Hf in the Rh matrix (T = 400 K) | ML-r2SCAN | free energy of grain boundary segregation: -0.39 eV
single-layer GaS/VN(100) interface | ML-r2SCAN+rVV10 | work of separation without relaxation: 0.49 J/m2
Co3AsTe3 [Immm, No. 71] | ML-r2SCAN, quasi-harmonic to first order | αV/3 at 300 K (r2SCAN): 12.5 10⁻⁶/K
V3Os2SiC [Fd-3m, No. 227] | ML-PBEsol | compression modulus: 300 GPa